Surrogate-model predictions

Within estimated r²SCAN+rVV10, Lu2Sn2O7(110) on top of NbFeSb(110) is found to have a work of separation (WoS) of 1.55 J m-2.

TiAl(110) on top of TiB(001) was studied in estimated r²SCAN+rVV10, where its work of separation (WoS) equals 3.55 J m-2.

Ta2B(211) on top of Ag(110) was studied in estimated r²SCAN+rVV10, where its work of separation (WoS) equals 2.64 J m-2.

CuAl2(110) on top of TaB(111) was studied in estimated r²SCAN+rVV10, where its work of separation (WoS) equals 3.48 J m-2.

Ti5Te4(110) on top of Ca2Ta2O7(100) was studied in estimated r²SCAN+rVV10 (remark: this method failed a lab check: work of separation), where its work of separation (WoS) equals 0.82 J m-2.

Within estimated r²SCAN+rVV10, AcOBr(001) on top of In4Se3(010) is found to have a work of separation (WoS) of 0.22 J m-2.

HoHg(100) on top of Mo(100) was studied in estimated r²SCAN+rVV10, where its work of separation (WoS) equals 3.66 J m-2.

LiCl(100) on top of Sr3Ti2O7(001) was studied in estimated r²SCAN+rVV10, where its work of separation (WoS) equals 0.53 J m-2.

Within estimated r²SCAN+rVV10, Ba2ZnN2(101) on top of hexagonal BN(0001) is found to have a work of separation (WoS) of 0.31 J m-2.

Sc(0001) on ScPO4(100) (zircon structure) was studied in estimated r²SCAN+rVV10 (remark: this method failed a lab check: a work of adhesion's change between two substrates), where its interfacial cleavage energy equals 1.52 J m-2.

Ag(111) on top of KPrO2(0001) was studied in estimated r²SCAN+rVV10 (remark: this method failed a lab check: work of separation), where its work of separation (WoS) equals 0.43 J m-2.

Within estimated r²SCAN+rVV10, P213 ZrOS(110) on Cmc21 Sr2Nb2O7(010) is found to have a work of separation (WoS) of 1.29 J m-2.

Re(0001) on top of InP(100) was studied in estimated r²SCAN+rVV10 (remark: this method failed a lab check: work of separation), where its work of separation (WoS) equals 3.18 J m-2.

Pm-3m VIr3(100) on I-4 Ni3P(100) was studied in estimated r²SCAN+rVV10, where its work of separation (WoS) equals 4.76 J m-2.

Within estimated r²SCAN+rVV10, NdSb(100) on top of GdNbO4(110) (remark: this method failed a lab check: work of separation) is found to have a work of separation (WoS) of 1.05 J m-2.

Zn(0001) on top of rutile-type GeO2(100) was studied in estimated r²SCAN+rVV10 (remark: this method failed a lab check: a work of adhesion's change between two substrates), where its interfacial cleavage energy equals 0.41 J m-2.

Ni(001) on Ti-ended Ti2AlC(0001) (211 MAX structure) was studied in estimated r²SCAN+rVV10 (remark: this method has passed no lab check, and failed one on pairs that react), where its interfacial cleavage energy equals 5.3 J m-2.

Within estimated r²SCAN+rVV10, Hf5Ge3(0001) on top of InSe(0001) [P-6m2] (remark: this method failed a lab check: work of separation) is found to have a work of separation (WoS) of 2.02 J m-2.

YRh2(100) on top of NaCl(100) was studied in estimated r²SCAN+rVV10 (remark: this method failed a lab check: work of separation), where its work of separation (WoS) equals 0.64 J m-2.

MoN(10-10) on top of Ir(100) was studied in estimated r²SCAN+rVV10, where its work of separation (WoS) equals 4.39 J m-2.

Ag(111) on top of Ta3N5(001) was studied in estimated r²SCAN+rVV10 (remark: this method failed a lab check: work of separation), where its work of separation (WoS) equals 1.22 J m-2.

Sr2Ta2O7(010) on top of KCuO2(110) was studied in estimated r²SCAN+rVV10, where its work of separation (WoS) equals 0.66 J m-2.

Pd(001) on top of Ti2N(110) was studied in estimated r²SCAN+rVV10 (remark: this method has passed no lab check, and failed one on pairs that react), where its interfacial cleavage energy equals 4.49 J m-2.

Within estimated r²SCAN+rVV10, FePt(100) on top of Rh(100) is found to have a work of separation (WoS) of 5.14 J m-2.